| formula | symmetry | method | vibrational free energy F_vib at T = 200 K [meV per atom] |
|---|---|---|---|
| As1 F1 La2 Se1 | C2/m, No. 12 | ML-r2SCAN meta-GGA | -1 |